Estimates from a network trained on simulations (not simulated directly):

ML-G0W0 with spin-orbit coupling gives Sc₂InO₄ [P2₁, #4] an estimated band gap of 3.27 eV.
ML-HSE predicts that KLu₂Ga₂CuSe₇ [P1̄, #2] has an estimated band gap of 2.27 eV.
ML-HSE predicts that Au₂Co₃HS₆ [P6₃/mcm, #193] has an estimated band gap of 1.21 eV.
ML-HSE predicts that Ni3Te2Au2Se4Cl [Pm] has an estimated band gap of 0.00 eV.
ML-HSE gives Mg₂ScSe₃ [C2/m, #12] an estimated band gap of 0.07 eV.
ML-evGW0 gives Sn₃GeO₅ [P2₁, #4] an estimated band gap of 3.09 eV.
ML-HSE predicts that AgNpO(VO₄) [C2/c, #15] has an estimated band gap of 2.63 eV.
ML-HSE predicts that PbRuTiO₆ [P312, #149] has an estimated band gap of 0.88 eV.